These calculated values have been blurred a little, so none is exact

According to approximate HSE06, substitutional Mg on the Ga site and Mg at a site normally held by Ga side by side in wurtzite GaN has a binding energy of the -2 complex of -0.82 eV. According to approximate r2SCAN, the +1 state of interstitial P atoms in CdTe (zinc-blende) (remark: At the highest saddle the closed shell isn't the lowest electronic state) has a migration barrier (in all three dimensions) of 0.72 eV. At the approximate r2SCAN level, Al on Ni moving with a neighbouring V_Ni in fcc Ni shows a migration enthalpy (in all three dimensions) of 1.18 eV. According to approximate HSE, a defect pair of C-site Cl and Si-site vanadium in 4H-SiC in P6$_3$mc has an E$_b$ (energy cost of separating the pair) for ($\mathrm{Cl_{C}}$-$\mathrm{vanadium_{Si}}$)[3+] formed from $\mathrm{Cl_{C}}$[3+] + $\mathrm{vanadium_{Si}}$[0] of 1.08 eV. At the approximate HSE06 level, the Hf vacancy paired with Nb at a site normally held by Hf at nearest-neighbour distance in monoclinic HfO2 (remark: the host may rearrange around Nb_Hf–v_Hf(+1); Nb_Hf–v_Hf can rearrange into a lower defect) shows a depth of the +1/-3 level below the CBM of 4.45 eV. At the approximate HSE06 level, a S_O substitution next to a S_O substitution in β-Ga2O3 shows a +2/0 ionization level above the VBM of 2.28 eV. According to approximate HSE06, Al on In's site next to Ge on In's site in bixbyite In2O3 has a E_B (neutral) of 0.34 eV. According to approximate r2SCAN, B_int, q = +3 in YF3 in Pnma (orthorhombic) has an activation energy for migration (along [0 1 0]) of 1.17 eV. According to approximate HSE06, Nb replacing a Ti atom paired with a H interstitial in anatase TiO2 has a binding energy with pair and constituents neutral of -0.71 eV. According to approximate HSE06, Si in place of one B atom paired with the B vacancy in cubic BAs in F-43m has a binding energy, neutral complex from neutral partners of 2.4 eV. According to approximate r2SCAN, Mg_In + V_In complex, q = -4 in InP in F-43m (zinc-blende) (remark: The guest and the vacancy have formal charges of one sign, so they may repel, and be kept together only by the definition; In r2SCAN a form with the empty site further from the guest, or the host further rearranged, lies up to 0.2 eV below the lowest compact form) has a kinetic barrier to long-range diffusion (in all three dimensions) of 1.36 eV. At the approximate HSE06 level, the nearest-neighbour configuration of the Al_La substitutional defect and F at a site normally held by O in hexagonal La2O3 in P-3m1 (remark: a level of Al_La–F_O(-1) may be missing) shows a transition level above valence band (0/-1) of 4.94 eV. At the approximate HSE06 level, the nearest-neighbour configuration of an empty Al lattice site and Ca at a site normally held by Al in alpha-Al2O3 in R-3c (remark: Ca_Al–v_Al(+3) can rearrange into a lower defect; the host may rearrange around Ca_Al–v_Al(+3); Ca_Al–v_Al(+2) can rearrange into a lower defect; the host may rearrange around Ca_Al–v_Al(+2); Ca_Al–v_Al can rearrange into a lower defect) shows a +3/+2 ionization level above the VBM of 0.21 eV. At the approximate HSE06 level, Al on Sn's site next to In on Sn's site in tetragonal rutile SnO2 (remark: Al_Sn–In_Sn(+2) can rearrange into a lower defect; the host may rearrange around Al_Sn–In_Sn(+2); the host may rearrange around Al_Sn–In_Sn(+1)) shows an energy of the +2/+1 transition above the valence band top of 0.32 eV. At the approximate r2SCAN level, Ge(Co) diffusing via V(Co) in fluorite-type CoSi2 (remark: In r2SCAN the search met a form with two or more host atoms on other elements' sites, 1.7 eV under the path's top) shows a hopping barrier for long-range diffusion (in all three dimensions) of 2.94 eV. According to approximate HSE06, the nearest-neighbour configuration of Ga on the Mg sublattice and one N atom in place of a host O atom in MgO in Fm-3m has a thermodynamic +1/0 level above the valence band of 1.73 eV. At the approximate HSE06 level, Al at a site normally held by Zr directly beside Sr on the Zr sublattice in baddeleyite (ZrO2) shows a complex binding energy, Al_Zr(-1) + Sr_Zr(-2) → Al_Zr–Sr_Zr(-3) of 0.58 eV. According to approximate HSE06, Mg on Sc's site next to a vacancy of Sc in cubic Sc2O3 (remark: Mg_Sc–v_Sc(+2) can rearrange into a lower defect; the host may rearrange around Mg_Sc–v_Sc(+2); Mg_Sc–v_Sc(+1) can rearrange into a lower defect; the host may rearrange around Mg_Sc–v_Sc(+1)) has a +2/+1 charge-state transition energy above the VBM of 0.3 eV. According to approximate r2SCAN, Mo_int(+2) in HfSiO4 (zircon-type, unpaired electrons: 2) has a migration energy (along [0 0 1]) of 0.84 eV. According to approximate HSE06, a single As atom replacing Ge as a nearest neighbour of Al substituting for Ge in diamond-cubic Ge has a binding energy (Fermi level at mid-gap) of 0.55 eV. According to approximate HSE06, the nearest-neighbour pair of Ge occupying one Al site and Be occupying one Al site in 2H-AlN has a binding energy (positive if they attract) (Fermi level at the valence band's top) of 0.52 eV. According to approximate HSE06, one B atom in place of a host Si atom in the first coordination shell of Se occupying one Si site in Si-I has an association energy for B_Si(-1) + Se_Si(+2) → B_Si–Se_Si(+1) of 0.47 eV. At the approximate r2SCAN level, the Al_Mo–V_Mo complex in Mo (bcc) shows a rate-limiting migration barrier (in all three dimensions) of 1.37 eV. According to approximate HSE06, Ga on Si's site next to Sn on Si's site in α-quartz SiO2 (remark: the host may rearrange around Ga_Si–Sn_Si(+1)) has a transition level above valence band (+1/0) of 0.54 eV.